Si0.875Ge0.125/Si0.46875Ge0.53125 on Si(001) by ML-HSE06+SOC (remark: this method failed a lab check) => band offset CBM(Si₀.₄₆₈₇₅Ge₀.₅₃₁₂₅) − CBM(Si₀.₈₇₅Ge₀.₁₂₅) 0.15 eV